Machine-learning estimates, not calculations

Formula & Case & Theory & Complex binding energy for total charge 0 [eV] \\
\hline
4H-SiC & complex of Ga replacing a C atom and substitutional I on the Si sublattice & surrogate HSE06 & 1.49 \\